Surrogate-model predictions

Compound  Functional  Work of separation W_sep [J m⁻²]
film of Pm(0001) on ThRh3(111)  surrogate r²SCAN+rVV10  3.31